Surrogate-model predictions

A K_i interstitial beside bismuth in place of one carbon atom in 3C-SiC [F-43m] was studied in surrogate HSE06, where its complex binding energy, Bi_C(+1) + K_i(+1) → Bi_C–K_i(+2) equals -0.21 eV.
The Ga_O substitutional defect and the Te_O substitutional defect side by side in quartz-type GeO2 was studied in estimated HSE06, where its binding energy (Fermi level at the host's own trapped hole's level) equals -1.27 eV.
The C_i-Cu_i pair in diamond was studied in ML-predicted HSE06, where its binding energy (attraction positive) for C_i(0) + Cu_i(0) → C_i–Cu_i(0) equals 3.78 eV.
Within ML-HSE06, C at an O site next to Mg in place of one Al atom in θ-Al2O3 is found to have a binding energy for C_O(+2) + Mg_Al(-1) → C_O–Mg_Al(+1) of 1.39 eV.
Within surrogate HSE06, a single As atom replacing O directly beside N substituting for O in monoclinic HfO2 [P21/c] is found to have a binding energy (positive if they attract) (As_O(+5) + N_O(+3) → As_O–N_O(+8)) of 0.05 eV.
An O_N substitution paired with interstitial Be in wurtzite GaN was studied in estimated HSE06, where its binding energy associated with O_N(+1) + Be_i(+2) + 2 e⁻ → O_N–Be_i(+1) equals 0.04 eV.
Within ML-HSE06, an interstitial Cu atom adjacent to Sr on the Zr sublattice in monoclinic ZrO2 [P21/c] is found to have a binding energy at E_F = the conduction band's bottom of 0.12 eV.
Within ML-predicted HSE06, N substituting for O paired with Mo at a site normally held by Ga at nearest-neighbour distance in β-Ga2O3 [C2/m] is found to have a binding energy (positive if they attract) (Mo_Ga(+2) + N_O(0) → Mo_Ga–N_O(+2)) of 1.14 eV.